compound	symmetry	system	functional	result
FeNi3Pt2	Cmmm	(010) surface	ML-r2SCAN meta-GGA	O adsorption energy (r2SCAN) 0.54 eV
K$_3$Al$_6$O$_{10}$Cl	R3m, no. 160	-	ML-HSE06 hybrid DFT	high-frequency relative permittivity 2.43